These calculated values have been blurred a little, so none is exact

At the approximate HSE06 level, barium on the hafnium site next to fluorine in place of one oxygen atom in m-HfO2 shows an equilibrium binding energy at the conduction band's bottom of 0.91 eV.